Surrogate-model predictions

P-3m1 HfSe2(0001) on C2/c Bi2Ti4O11(201) | estimated r2SCAN+rVV10 | work of interfacial separation: 0.4 J/m²